β-Al₀.₂₅Ga₁.₇₅O₃/β-In₀.₅Ga₁.₅O₃ interface on a (001) β-Ga₂O₃ substrate by an ML model of a dielectric-dependent hybrid + spin-orbit coupling (remark: this method failed a lab check) → electron barrier from the first layer into the second -0.53 eV
PbHfO3/KTaO3 on LSAT(001) by an ML model of a dielectric-dependent hybrid + spin-orbit coupling (remark: this method failed a lab check) → electron barrier from the first layer into the second -0.30 eV
La₀.₅Y₀.₅GaO₃/PbZrO₃ interface on a (001) NaTa₀.₂₅Nb₀.₇₅O₃ substrate by an ML model of a dielectric-dependent hybrid + spin-orbit coupling (remark: this method failed a lab check) → electron barrier from the first layer into the second -1.80 eV
NaSbO3/PbSnO3 on LSAT(001) by an ML model of a dielectric-dependent hybrid + spin-orbit coupling (remark: this method failed a lab check) → electron barrier from the first layer into the second 1.08 eV
SrGeO₃/Ba₀.₅Sr₀.₅TiO₃ interface on a (001) SrTiO₃ substrate by an ML model of a dielectric-dependent hybrid + spin-orbit coupling (remark: this method failed a lab check) → electron barrier from the first layer into the second 1.27 eV
β-Al0.5Ga1.5O3/β-Sc0.25Lu0.5Ga1.25O3 on β-Ga2O3(−201) by an ML model of a dielectric-dependent hybrid + spin-orbit coupling (remark: this method failed a lab check) → electron barrier from the first layer into the second 0.33 eV
β-AlIn0.25Ga0.75O3/β-In0.25Ga1.75O3 on β-AlGaO3(−201) by an ML model of a dielectric-dependent hybrid + spin-orbit coupling (remark: this method failed a lab check) → electron barrier from the first layer into the second -0.70 eV
LaInO₃/K₀.₅Ag₀.₅Ta₀.₇₅Sb₀.₂₅O₃ interface on a (001) LaGaO₃ substrate by an ML model of a dielectric-dependent hybrid + spin-orbit coupling (remark: this method failed a lab check) → electron barrier from the first layer into the second -1.41 eV
PbHf₀.₇₅Ti₀.₂₅O₃/PbZr₀.₅Ti₀.₅O₃ interface on a (001) Ba₀.₅Ca₀.₅HfO₃ substrate by an ML model of a dielectric-dependent hybrid + spin-orbit coupling (remark: this method failed a lab check) → electron barrier from the first layer into the second -0.02 eV
KNbO3/KTa0.25Nb0.75O3 on La0.5Bi0.5Al0.25Sc0.75O3(001) by an ML model of a dielectric-dependent hybrid + spin-orbit coupling (remark: this method failed a lab check) → electron barrier from the first layer into the second 0.07 eV
Ba₀.₅Pb₀.₅TiO₃/YGa₀.₂₅Lu₀.₇₅O₃ interface on a (001) SrHfO₃ substrate by an ML model of a dielectric-dependent hybrid + spin-orbit coupling (remark: this method failed a lab check) → electron barrier from the first layer into the second 2.86 eV
β-Ga2O3/β-In0.5Ga1.5O3 on β-Al1.5Ga0.5O3(001) by an ML model of a dielectric-dependent hybrid + spin-orbit coupling (remark: this method failed a lab check) → electron barrier from the first layer into the second -0.47 eV